| formula | symmetry | functional | static dielectric constant |
|---|---|---|---|
| In4ZnMgGe2N8 | Pm, no. 6 | ML-r2SCANh | 10.7 |
| Co5Tl3SbO14 | Aem2, no. 39 | ML-r2SCANh | 13.9 |
| Ti3Mn5O16 | Cm, no. 8 | ML-r2SCANh | 22.4 |
| C23H16O | R3, no. 146 | ML-r2SCAN and r2SCAN+rVV10 | 3.71 |